ML estimates for materials that may not exist (not first-principles results):

ML-RPBE predicts that Al4V2Ti(061) (space group Cmmm, no. 65) has a ΔE_Cl (RPBE) of -1.69 eV. ML-RPBE predicts that the (001) surface of La2Nb2Ag (space group Immm) has a ΔE_H (RPBE) of -0.54 eV. ML-RPBE gives HgPtTh(0001) (space group P-6m2, no. 187) a ΔE_H (RPBE) of -0.26 eV. ML-RPBE predicts that Mo2Be3Pt13(0001) (space group P-6m2, no. 187) has a ΔE_H (RPBE) of -0.30 eV. ML-r2SCAN predicts that Pd2Co3Fe3(010) (space group Pmm2, no. 25) has a ΔE_S* (r2SCAN) of -2.06 eV. ML-RPBE predicts that NbHgBr4(21-1) (space group P21/c, no. 14) has a ΔE_H (RPBE) of 0.44 eV. ML-r2SCAN predicts that HfSi(210) (space group Pnma, no. 62) has a ΔE_O* (r2SCAN) of -1.54 eV. ML-RPBE gives Sn2Cd2Sb3P(010) (space group C2, no. 5) a ΔE_H (RPBE) of 0.14 eV. an ML model of the study of adsorption in HSE06+D4 (starting from r²SCAN's structures) predicts that SnFeIn(101) (space group Pnma, no. 62) has a HSE06-D4 adsorption energy of COOH of -1.12 eV. ML-BEEF-vdW, on RPBE's structures predicts that the (011) surface of GaGe (space group Pnma) has a BEEF-vdW oxygen adsorption energy E_ads of -0.01 eV. ML-BEEF-vdW, on RPBE's structures predicts that AgZn2Th2(201) (space group P4/mbm, no. 127) has an E_ads of CO (BEEF-vdW) of -1.92 eV. an ML model of the study of adsorption in HSE06+D4 (starting from r²SCAN+rVV10's structures) predicts that ZnCdCe(11-21) (space group P-62m, no. 189) has a HSE06-D4 adsorption energy of CO of -1.73 eV. ML-RPBE gives Al10Ir2Y(010) (space group Cmcm, no. 63) a ΔE_O (RPBE) of -1.85 eV. an ML model of the study of adsorption in HSE06 (starting from r²SCAN+rVV10's structures) gives Zn2Ta3C(100) (space group P4132, no. 213) a CO adsorption energy (HSE06) of -2.83 eV. ML-r2SCAN gives the (01-12) surface of CsPtGa2 (space group P-3m1) an OOH adsorption energy (r2SCAN) of 2.31 eV. an ML model of the study of adsorption in HSE06 (starting from r²SCAN's structures) gives HfSrS3(130) (space group Cmcm, no. 63) a hydrogen adsorption energy calculated with the HSE06 hybrid functional of 0.94 eV. ML-RPBE predicts that Sc4Si2C(001) (space group I4/mmm, no. 139) has a ΔE_N (RPBE) of -0.76 eV. an ML model of the study of adsorption in HSE06 (starting from r²SCAN+rVV10's structures) predicts that Ag2Sb2S5(011) (space group P-1, no. 2) has a sulfur adsorption energy calculated with the HSE06 hybrid functional of 0.71 eV. ML-RPBE predicts that Hf3NaTe4(0001) (space group P63/mmc, no. 194) has a ΔE_H (RPBE) of 0.08 eV. an ML model of the study of adsorption in HSE06 (starting from r²SCAN+rVV10's structures) predicts that AgAs(010) (space group Pbca, no. 61) has a CO adsorption energy (HSE06) of -0.13 eV. ML-r2SCAN predicts that Pd5Pt(111) (space group P4/mmm, no. 123) has a ΔE_O* (r2SCAN) of 0.91 eV. ML-r2SCAN gives PrHN2(10-14) (space group R-3m, no. 166) a ΔE_F* (r2SCAN) of -0.79 eV. ML-r2SCAN gives Sb2Si3S6(010) (space group Cm, no. 8) a CH3 adsorption energy (r2SCAN) of 0.24 eV. an ML model of the study of adsorption in HSE06 (starting from r²SCAN's structures) predicts that IrNiSr(101) (space group Imma, no. 74) has a hydrogen adsorption energy calculated with the HSE06 hybrid functional of -0.98 eV. ML-r2SCAN gives WFeZn14(112) (space group P-4m2, no. 115) a H2O adsorption energy (r2SCAN) of -0.54 eV. an ML model of the study of adsorption in HSE06 (starting from r²SCAN+rVV10's structures) predicts that the (01-12) surface of RbCr6Se8 (space group P-3) has a CO adsorption energy (HSE06) of -0.98 eV. ML-r2SCAN predicts that the (100) surface of TaSbO5 (space group Pnma) has a ΔE_O* (r2SCAN) of 3.20 eV. an ML model of the study of adsorption in HSE06+D4 (starting from r²SCAN's structures) gives the (312) surface of Nb6AlSb (space group Pm-3) a HSE06+D4 adsorption energy of hydrogen of -1.24 eV. ML-RPBE gives In4Cd4Pd4IrLi3(110) (space group Fm-3m, no. 225) a ΔE_N (RPBE) of 0.38 eV. ML-RPBE predicts that Co2Ac(10-1) (space group C2/c, no. 15) has a ΔE_H (RPBE) of -0.48 eV. ML-r2SCAN gives NiDyB4(001) (space group I4/mmm, no. 139) a ΔE_H* (r2SCAN) of -0.94 eV. an ML model of the study of adsorption in HSE06 (starting from r²SCAN's structures) predicts that the (112) surface of ScPt2Co (space group I4/mmm) has a hydrogen adsorption energy calculated with the HSE06 hybrid functional of -0.67 eV.